Machine-learning estimates, not calculations

ML-estimated r²SCAN+rVV10 predicts that Fm-3m Co2MnSi(110) on P6/mmm YB2(11-20) has an ideal work of separation (W_sep) of 3.1 J/m2.